Estimates for ideal, clean interfaces

| compound | method | remark | result |
|---|---|---|---|
| BaSe(100) (Fm$\bar{3}$m)/Ca$_3$PN(100) (Pm$\bar{3}$m) stack | estimated r2SCAN+rVV10 | - | ideal work of separation (W$_{sep}$) 0.77 J/m2 |
| W-terminated WC(0001)/Ga(010) interface | estimated r2SCAN+rVV10 | this method has passed no lab check, and failed one on pairs that react | separation work 3.57 J/m2 |
| P6/mmm ThNi2(10-11) on Fd-3m YPt2(110) | estimated r2SCAN+rVV10 | - | ideal work of separation (W$_{sep}$) 3.44 J/m2 |
| Pbcn Mo2C(010) on Im-3m Nb(110) | estimated r2SCAN+rVV10 | - | ideal work of separation (W$_{sep}$) 4.89 J/m2 |
| SrHfO$_3$(101) (Pnma)/Cu$_2$CdSnS$_4$(001) (I$\bar{4}$2m) stack | estimated r2SCAN+rVV10 | - | ideal work of separation (W$_{sep}$) 0.88 J/m2 |
| I4/m Ta4N5(100) on P4/nmm LaOF(101) | estimated r2SCAN+rVV10 | this method failed a lab check: work of separation | ideal work of separation (W$_{sep}$) 1.91 J/m2 |
| LaCd(100) (Pm$\bar{3}$m)/Cu$_3$Sn(021) (Pmmn) stack | estimated r2SCAN+rVV10 | - | ideal work of separation (W$_{sep}$) 2.44 J/m2 |
| Pm-3m ErMg(110) on P6/mmm TiB2(0001) | estimated r2SCAN+rVV10 | - | ideal work of separation (W$_{sep}$) 4.26 J/m2 |
| MoO$_2$(101) (P4$_2$/mnm)/Er$_2$O$_2$Se(0001) (P$\bar{3}$m1) stack | estimated r2SCAN+rVV10 | this method failed a lab check: work of separation | ideal work of separation (W$_{sep}$) 1.68 J/m2 |
| P4/nmm PbClF(001) on R-3m Sr3V2O8(0001) | estimated r2SCAN+rVV10 | - | ideal work of separation (W$_{sep}$) 0.34 J/m2 |
| Mg(10$\bar{1}$0) (P6$_3$/mmc)/Co$_2$Al$_9$(101) (P2$_1$/c) stack | estimated r2SCAN+rVV10 | - | ideal work of separation (W$_{sep}$) 2.18 J/m2 |
| Ni(100) (Fm$\bar{3}$m)/NaLuS$_2$(0001) (R$\bar{3}$m) stack | estimated r2SCAN+rVV10 | this method failed a lab check: work of separation | ideal work of separation (W$_{sep}$) 0.5 J/m2 |
| Ccce AuSn4(110) on P41212 Ti5Si4(001) | estimated r2SCAN+rVV10 | - | ideal work of separation (W$_{sep}$) 2.5 J/m2 |
| Immm Ti3B4(001) on I41/amd Sn(100) | estimated r2SCAN+rVV10 | - | ideal work of separation (W$_{sep}$) 2.82 J/m2 |
| Li$_2$Se(110) (Fm$\bar{3}$m)/LaScO$_3$(100) (Pnma) stack | estimated r2SCAN+rVV10 | - | ideal work of separation (W$_{sep}$) 1.32 J/m2 |
| rutile-type TiO$_2$(100)/Na(110) interface | estimated r2SCAN+rVV10 | this method failed a lab check: a work of adhesion's change between two substrates | separation work 1.15 J/m2 |
| GaPO$_4$(01$\bar{1}$2)/Ni(001) interface | estimated r2SCAN+rVV10 | this method failed a lab check: a work of adhesion's change between two substrates | separation work 1.7 J/m2 |
| FePt(001) (P4/mmm)/Tc(10$\bar{1}$0) (P6$_3$/mmc) stack | estimated r2SCAN+rVV10 | - | ideal work of separation (W$_{sep}$) 5.4 J/m2 |
| Fm-3m Na2Se(111) on C2/m Sc2Si2O7(010) | estimated r2SCAN+rVV10 | - | ideal work of separation (W$_{sep}$) 1.17 J/m2 |
| I4/mmm ZrAl3(001) on Fm-3m Co2MnSi(110) | estimated r2SCAN+rVV10 | - | ideal work of separation (W$_{sep}$) 3.52 J/m2 |
| YPt$_3$(111) (Pm$\bar{3}$m)/Ba$_3$As$_2$O$_8$(0001) (R$\bar{3}$m) stack | estimated r2SCAN+rVV10 | this method failed a lab check: work of separation | ideal work of separation (W$_{sep}$) 1.06 J/m2 |
| Pm-3m TmMg(100) on Fm-3m Fe3Al(100) | estimated r2SCAN+rVV10 | - | ideal work of separation (W$_{sep}$) 3.14 J/m2 |
| Pm-3m SrTl(110) on Fddd SrN6(001) | estimated r2SCAN+rVV10 | this method failed a lab check: work of separation | ideal work of separation (W$_{sep}$) 0.78 J/m2 |
| NbB$_2$(0001) (P6/mmm)/Ho(0001) (P6$_3$/mmc) stack | estimated r2SCAN+rVV10 | - | ideal work of separation (W$_{sep}$) 4.46 J/m2 |
| Zr$_3$GeO$_8$(001) (I$\bar{4}$2m)/K$_2$PdCl$_4$(001) (P4/mmm) stack | estimated r2SCAN+rVV10 | - | ideal work of separation (W$_{sep}$) 0.25 J/m2 |
| Sr$_4$P$_2$O(001) (I4/mmm)/BAsO$_4$(100) (I$\bar{4}$) stack | estimated r2SCAN+rVV10 | - | ideal work of separation (W$_{sep}$) 0.71 J/m2 |
| Mo$_3$Ge(111) (Pm$\bar{3}$n)/SrGa$_2$Te$_4$(010) (Cccm) stack | estimated r2SCAN+rVV10 | this method failed a lab check: work of separation | ideal work of separation (W$_{sep}$) 1.37 J/m2 |
| Cu$_3$Au(100) (Pm$\bar{3}$m)/KAuO$_2$(010) (Pmmm) stack | estimated r2SCAN+rVV10 | this method failed a lab check: work of separation | ideal work of separation (W$_{sep}$) 0.35 J/m2 |
| Fd-3m TiW(111) [bcc (111)] on Ccce AuSn4(001) | estimated r2SCAN+rVV10 | - | ideal work of separation (W$_{sep}$) 3.24 J/m2 |
| SrSn(001) (Cmcm)/CuSbS$_2$(001) (Pnma) stack | estimated r2SCAN+rVV10 | this method failed a lab check: work of separation | ideal work of separation (W$_{sep}$) 1.04 J/m2 |
| R-3m PtTe(0001) on I-42d CuInSe2(101) | estimated r2SCAN+rVV10 | this method failed a lab check: work of separation | ideal work of separation (W$_{sep}$) 0.39 J/m2 |
| Ta(110) on PtCoO2(01−12) (delafossite structure) | estimated r2SCAN+rVV10 | this method has passed no lab check, and failed one on pairs that react | separation work 4.24 J/m2 |